ML-r2SCAN predicts that the (110) surface of Ag2MgGeSe4 (I-4) has an estimated E_g,surf of 0.92 eV.
ML-r2SCAN predicts that the (10-1) surface of Y2GdTaO6 (P21/c) has an estimated E_g,surf of 0.69 eV.
ML-r2SCAN+rVV10 gives a (001)-oriented surface of CsMg₂Cl₅ (I4/mcm) an estimated E_g,surf of 5.77 eV.
ML-r2SCAN gives a (101̄)-oriented surface of NaLa₂MoO₆ (P2₁/c) an estimated E_g,surf of 1.17 eV.
ML-r2SCAN predicts that the (111) surface of NbGaO4 (P2/c) has an estimated E_g,surf of 3.35 eV.
ML-r2SCAN predicts that a (102)-oriented surface of GdZnPO (P4/nmm) has an estimated E_g,surf of 1.23 eV.
ML-r2SCAN predicts that the (011) surface of LaOF (P21/c) has an estimated E_g,surf of 4.56 eV.
ML-r2SCAN predicts that a (201̄)-oriented surface of Ca₄UBeBr₄O₆ (Pm) has an estimated E_g,surf of 1.62 eV.
ML-r2SCAN predicts that a (001)-oriented surface of H₁₀C₈BrN₃O₄ (P2₁/c) has an estimated E_g,surf of 2.07 eV.
ML-r2SCAN+U gives a (011)-oriented surface of ZnAu₂F₈ (P2₁/c) an estimated E_g,surf of 1.30 eV.
ML-r2SCAN+U gives a (110)-oriented surface of Sn₂MnTiO₆ (Fm3̄m) an estimated E_g,surf of 1.46 eV.
ML-r2SCAN+rVV10 gives a (011)-oriented surface of BaTm₂S₄ (Pnma) (remark: 4f levels left out) an estimated E_g,surf of 1.84 eV.
ML-r2SCAN gives a (011)-oriented surface of Li₃V₄Cu₄HO₁₆ (P2₁/c) an estimated E_g,surf of 0.81 eV.
ML-r2SCAN+U gives a (110)-oriented surface of NaTl₂CrF₆ (Fm3̄m) an estimated E_g,surf of 3.13 eV.
ML-r2SCAN gives a (112)-oriented surface of MgFe₂As₂ (P4̄m2) an estimated E_g,surf of 0.05 eV.
ML-r2SCAN+rVV10 predicts that a (101)-oriented surface of CsDyMgTe₃ (Cmcm) (remark: 4f levels left out) has an estimated E_g,surf of 1.87 eV.
ML-r2SCAN+rVV10 gives a (110)-oriented surface of CaGeSiTe₄ (P2₁/m) an estimated E_g,surf of 0.91 eV.
ML-r2SCAN predicts that a (110)-oriented surface of Zn₃Sb₂O₈ (Cmce) has an estimated E_g,surf of 1.28 eV.
ML-r2SCAN+U gives a (010)-oriented surface of BaFeF₅ (P2₁/c) an estimated E_g,surf of 3.38 eV.
ML-r2SCAN predicts that a (100)-oriented surface of ZrCO₃ (P4mm) has an estimated E_g,surf of 2.65 eV.
ML-r2SCAN+U gives a (101)-oriented surface of Cr₂V₂O₇ (P1̄) an estimated E_g,surf of 0.63 eV.
ML-r2SCAN+rVV10 predicts that the (001) surface of K2SnSe3 (P-1) has an estimated E_g,surf of 2.05 eV.
ML-r2SCAN gives the (01-18) surface of BeAlBON2 (R3m) an estimated E_g,surf of 3.66 eV.
ML-r2SCAN predicts that a (221)-oriented surface of Li₂FeSnSe₄ (Cmc2₁) has an estimated E_g,surf of 0.59 eV.
ML-r2SCAN gives a (001)-oriented surface of Hf₂WO₆ (P2/c) an estimated E_g,surf of 1.28 eV.
ML-r2SCAN+rVV10 predicts that a (100)-oriented surface of CaHg₃Se₄ (P4̄3m) has an estimated E_g,surf of 0.38 eV.
ML-r2SCAN+U gives the (20-1) surface of BaCrF6 (C2/m) an estimated E_g,surf of 0.72 eV.
ML-r2SCAN+rVV10 predicts that a (112̄4)-oriented surface of Lu₂SeS₂ (P6₃/mmc) has an estimated E_g,surf of 1.99 eV.
ML-r2SCAN gives a (210)-oriented surface of Sr₄MgO₅ (I4/m) an estimated E_g,surf of 2.76 eV.
ML-r2SCAN+rVV10 predicts that the (11-20) surface of ZnAl4Sb4S (R3m) has an estimated E_g,surf of 0.75 eV.
ML-r2SCAN+rVV10 gives a (010)-oriented surface of Bi₃InS₆ (Cmc2₁) an estimated E_g,surf of 1.49 eV.
ML-r2SCAN+rVV10 predicts that a (010)-oriented surface of Cs₂AgCl₃ (Pnma) has an estimated E_g,surf of 3.51 eV.